Surrogate-model predictions for known or invented materials:

1. amorphous SiO₂/HfO₂ stack with an oxide layer whose cations are 75% polonium and 25% phosphorus: ML-r²SCAN (remark: a learned potential made the glass; this method failed a lab check; the HfO2 is largely crystalline) gate threshold voltage shift -0.980 V
2. Tl(10-10) [P6₃/mmc] covered by ScB₂(10-11) [P6/mmm]: ML-r2SCAN+rVV10 (remark: this method failed a lab check) work of separation per unit area 1.44 J/m²
3. amorphous Ge80Fe13Te7 oxide: ML-r2SCAN+rVV10 (remark: a learned potential made the glass) per-atom formation energy -1.72 eV/atom
4. Ta(110)/Pd-terminated PdCoO₂(0001) (delafossite type): ML-r2SCAN+rVV10 (remark: this method failed a lab check) interface separation energy 6.04 J/m²
5. CsWSbO6 [Ima2]: ML-r²SCAN ΔEf -2.09 eV/atom
6. trigonal HfSbO₄ [#144]: ML-HSE06 predicted bandgap 3.55 eV
7. single-layer SnSe on an Ir(100) electrode: ML-r2SCAN+rVV10 unrelaxed work of separation W_sep 2.93 J/m²
8. InGaP₂(110)/Pt₃Pb interface: ML-r²SCAN γ_int -0.60 J/m²
9. GeTeS glass (atomic ratio Ge:Te:S = 19:35:46): ML-r2SCAN with HSE06's shift (remark: a learned potential made the glass; this method failed a lab check) predicted Eg (Tauc) 1.03 eV
10. orthorhombic Zn(H₂PO₂)₂ [#51]: ML-r2SCAN+rVV10 predicted bandgap 4.98 eV
11. PbHf0.5Ge0.5O3/PbZr0.25Ti0.75O3 on PbTiO3(001): an ML model of a dielectric-dependent hybrid+SOC (remark: this method failed a lab check) conduction band offset of PbZr₀.₂₅Ti₀.₇₅O₃ with respect to PbHf₀.₅Ge₀.₅O₃ -0.54 eV
12. orthorhombic Cs₂RbInSb₂ [#72]: ML-r2SCAN+rVV10 elastic shear modulus 6.8 GPa
13. rhombohedral BaZrO₃ [#167], samarium at the barium position (SmBa), growth conditions giving the lowest defect formation energy: ML-r2SCAN with HSE06 band edges (remark: further charges may be stable) energy of defect formation with the Fermi level at the gap centre -0.86 eV
14. (0 1 1) orthorhombic Ti₄Ta₅O surface [#71]: ML-r²SCAN DFT-r2SCAN OH adsorption energy -2.45 eV
15. cubic HfMoZn₄ [#216]: ML-r²SCAN compression modulus 151 GPa
16. Au(111) [Fm-3m]/ZnF₂(100) [P4₂/mnm] Schottky contact: ML-r2SCAN+rVV10 with HSE06 band edges (remark: this method failed a lab check) Ec − EF at the interface 1.36 eV